crystal  space group  case  method  remark  result
film of SnS2(0001) on Bi2TeO6(010)  -  -  ML-r2SCAN+rVV10  this method failed a lab check  ideal work of separation 0.32 J/m^2
monoclinic Pr2SiO4Te  -  -  ML-r2SCAN+D4  -  K0 91 GPa
non-crystalline Co69Sr17Ta14  -  -  ML-r2SCAN  a learned potential made the glass; the modulus is about 15% above a fully relaxed glass's  elastic modulus 72 GPa
Heusler Ru2CrGe (110) surface  -  -  ML-r2SCAN  -  E_vac − EF 4.52 eV
ZrB12(110) on YAlO3(100)  -  -  ML-r2SCAN+rVV10 with HSE06 band edges  this method failed a lab check  Schottky barrier Φn 2.83 eV
Pb3Se2S  Pmmn  -  ML-HSE06 with spin-orbit coupling  -  predicted band gap 0.46 eV
Sr3PtH7  Cmcm  -  ML-HSE06  -  predicted band gap 0.00 eV
film of Ag2ZnSiO4(010) on Ge(110), coincidence cell 2  -  -  ML-r2SCAN+rVV10  this method failed a lab check  ideal work of separation 1.48 J/m^2
CoCBi4  P2/m  -  ML-HSE06+D3  -  predicted band gap 0.00 eV
CaGaInS4  Fddd  -  ML-r2SCAN  -  shear modulus G 22.9 GPa
In0.125Ga0.875N/AlN heterojunction, (0001) orientation, at the in-plane lattice constant of GaN  -  -  ML-HSE06+SOC  this method failed a lab check  conduction band offset of AlN with respect to In0.125Ga0.875N 1.70 eV
Ag2ZrS3  C2/m  (010) surface, from the bulk band edges  ML-r2SCAN+rVV10  -  valence band maximum below the vacuum level 5.87 eV
Hf2MnGa6  C2/m  -  ML-r2SCAN  -  shear modulus G 56 GPa
Ga35Ge9Se31Te25 glass  -  -  ML-r2SCAN  a learned potential made the glass  zero-frequency dielectric constant 14.5
CsK2RbPI2O2  P-1  -  ML-r2SCAN+rVV10  -  predicted band gap 2.42 eV
(AsO2)8(PClF5)(PF6)7  Amm2  -  ML-HSE06+D3  -  enthalpy of formation -2.24 eV/atom
Al0.75Ga0.25As0.3125Sb0.6875/GaSb heterojunction, (110) orientation, at the in-plane lattice constant of GaSb  -  -  ML-HSE06+SOC  this method failed a lab check  conduction band offset of GaSb with respect to Al0.75Ga0.25As0.3125Sb0.6875 -0.28 eV
film of BeS(100) on Nb5Te4(100), coincidence cell 2  -  -  ML-r2SCAN+rVV10  this method failed a lab check  ideal work of separation 0.53 J/m^2
MgTiMn7Cu7O24  P21  -  ML-GW (G0W0 from r2SCAN)  -  predicted band gap 1.05 eV
ZnSb2(SeO3)4  Pc  -  ML-r2SCAN+U  -  predicted band gap 3.66 eV
In(101) on CdF2(111) (fluorite structure)  -  -  ML-r2SCAN+rVV10 with HSE06 band edges  -  Schottky barrier Φn 0.13 eV
Sb9Ge8Se64Te19 glass  -  -  ML-r2SCAN+D3  a learned potential made the glass  predicted Eg excluding tail states 1.24 eV
amorphous Si68Ba20K12 oxynitride with 16% N  -  -  ML-r2SCAN+rVV10  a learned potential made the glass  elastic modulus 62 GPa
amorphous Ti37Fe25Pr21Si17 oxide  -  -  ML-r2SCAN+rVV10  a learned potential made the glass  formation energy per atom (E_form) -3.13 eV/atom